formula  symmetry  functional  remark  predicted Eg [eV]
monoclinic Ag₂ThK₂Te₃S  P2  ML-HSE06  -  1.85
orthorhombic Cu₃Sr₂O₅  Immm  ML-HSE06  -  2.41
monoclinic Zn₇Sr₂Te₄O₉  C2/m  ML-HSE06  -  1.18
Li2MgCeSe4  P2/m  ML-HSE06  -  1.69
monoclinic PbLi₂Br₄  C2/m  ML-HSE06  -  3.76
triclinic As₂₂H₂₀Ag₂F₆N₄O₆S₂  P-1  ML-HSE06  -  2.08
trigonal MgCaS₂  P3m1  ML-HSE06  -  3.98
orthorhombic Mn₂Zr₃GeO₁₂  Cmmm  ML-HSE06  -  2.41
monoclinic PdCu₂Fe₂F₁₄  P2₁/c  ML-HSE06  -  3.10
YSeO  C2/m  ML-HSE06  -  1.99
tetragonal TiCr₂Te₄  P4/mmm  ML-HSE06  -  0.00
orthorhombic C₈H₈S₈Zn₇  Imm2  ML-HSE06  -  3.78
monoclinic AlIr₃  C2/m  ML-HSE06  -  0.00
NaLi2Ni(CO3)(PO4)  P21  ML-HSE06  -  5.50
orthorhombic Cu₂CaS₂  Pnma  an ML model of an optimally tuned hybrid with spin-orbit coupling  -  2.31
monoclinic NaBO₂  P2₁/c  ML-HSE06  -  6.26
Mg4CdSe5  P3m1  ML-HSE06  -  2.59
CrGeS2  P21/c  ML-HSE06  -  0.66
trigonal Sn₂GaLiSi₅As₂  P3m1  ML-HSE06  -  0.42
trigonal Ta₄Ca₅O₁₅  P-3m1  ML-GW (G0W0 from r²SCAN)  -  5.20
triclinic Ga₃Er₂Rb₅Te₁₀  P1  ML-evGW0  4f levels left out  2.85
Sc2Al3Ga4Fe10Cu5O31  P-1  ML-HSE06  -  1.93
RbNaCu4Si2S8  Pbcm  ML-HSE06  -  2.59
tetragonal In₃Mn₂Sc₃N₇  I4/mcm  ML-HSE06  -  0.00